rhombohedral B₁₈Co₂₁Mn₃U₃V₂ (R3m, #160)
functional: ML-r2SCAN
charge-current spin polarization P_j: 10 %